Estimates, from a fitted model

Columns: ML-estimated formation enthalpy [eV/atom]; ML-estimated thermal conductivity λ [W/(m K)]; ML-estimated melting point T_m [K]
NaLuGe2 is -0.52 11 1272
Al8EuMn4 is -0.32 13 1505
CuSi3 is -0.01 11 1051
La₈Si₂S₃O₁₃ is -3.51 2.4 2194
YRu2 is -0.26 14 2009
IrF₀.₄O₁.₆ is -0.93 22 1559
Pb₂BiSeI₅ is -0.51 0.38 737
HgCs₄F₆ is -2.53 0.62 819
KTa3Mn4O16 is -2.44 3.2 1653
MgGa2F8 is -3.19 5.2 1121
WCs₂O₄ is -2.35 1.1 1103
TiS₀.₅₂₁₅Te₀.₅₂₁₅ is -1.13 2.9 1802
CoEuO₃ is -2.42 5.9 1859
LuMg2 is -0.09 25 1151
PbMnO₄ is -1.42 5.4 1397
GaSmS₃ is -1.66 1.3 1385
Rh₂SnGaTa is -0.56 4.9 1576
Ni₂OSn (Fm3̄m, no. 225) is -0.71 29 1279
NaTaS3 is -1.17 1.1 1163
Fe(HO)3 is -1.26 4.8 726
CsCaO3 is -1.89 1.5 1254
AgGe₂ (Pa3̄, no. 205) is 0.10 22 724
KClO₂F₂ is -1.07 0.9 381
Rb2ZnAlF7 is -3.32 1.8 1094
Cd₂Rb₁₁H₃Cl₁₈ is -1.87 0.59 718
MoHgLu₂EuO₈ is -2.87 1.6 1759
Fe₂Ag₃GeF₁₃ is -2.15 1.0 741
HGeNO is -0.94 11 1068
Ag2MoO3 is -1.18 2.0 1216
Rb₂La₃ is 0.05 4.9 823
Ce₃C₁₁ (Immm, no. 71) is -0.16 20 2311
NiSc2O4 is -3.12 6.5 2379